Machine-learning estimates, not calculations

* β-Ga2O3, complex of an empty Ga lattice site and the Li_Ga substitutional defect at nearest-neighbour separation: ML-estimated HSE06 binding energy (Fermi level at mid-gap) -0.05 eV
* Hf0.5Zr0.5O2 in hafnia's polar orthorhombic form, with Hf and Zr in alternate (001) planes, As atom occupying a Zr site paired with a missing Zr atom: estimated HSE06 fixed-charge binding energy for As_Zr(+1) + v_Zr(0) → As_Zr–v_Zr(+1) 0.63 eV
* wurtzite AlN, W at a site normally held by Al with a single Hf atom replacing Al as its nearest neighbour: ML-HSE06 (remark: shallow levels aren't counted) position of the +4/+3 level above the VBM 0.94 eV
* zircon, ZrSiO4, C on the Zr sublattice and a single Be atom replacing Si on neighbouring sites: estimated HSE06 energy gain upon Be_Si(-2) + C_Zr(-2) → Be_Si–C_Zr(-4) -0.62 eV
* 4H-SiC, complex of a F atom occupying a C site and a Li interstitial: estimated HSE06 (remark: shallow levels aren't counted) thermodynamic charge transition level (+1/0) from the valence band 2.25 eV
* Si2N2O (space group Cmc21), nearest-neighbour pair of substitutional Mg on the Si site and O at a site normally held by N: ML-estimated HSE06 (remark: shallow levels aren't counted) transition level for 0/-1 relative to the VBM 1.13 eV
* GaN, Cu(i) in charge state +2, wurtzite: ML-estimated HSE06 diffusion barrier 0.87 eV
* polar orthorhombic HfO2, interstitial F atom directly beside one C atom in place of a host Hf atom: ML-predicted HSE06 (remark: shallow levels aren't counted) (-6/-8) level measured from the valence band maximum 6.05 eV
* α-Al2O3, P on O moving with a neighbouring V_O in the 0 charge state: surrogate r2SCAN long-range migration barrier 3.91 eV
* Si (space group Fd-3m), interstitial Cd atom in charge state +2, diamond-cubic: surrogate HSE06 energy barrier for diffusion (excluding formation) 0.61 eV
* zinc-blende InP, nearest-neighbor pair of a vacant In site and Ni at an In site: ML-HSE06 (remark: shallow levels aren't counted) -1/-2 ionization level above the VBM 0.82 eV
* In2O3 (space group Ia-3), H migration by the interstitial mechanism, bixbyite, charge +1: ML-predicted r2SCAN migration enthalpy 0.93 eV